ML estimates for known or invented materials.

When HfCo on SiGe(110) is calculated with ML-r2SCAN with HSE06 band edges (remark: this method failed a lab check), the n-type SBH is 0.57 eV.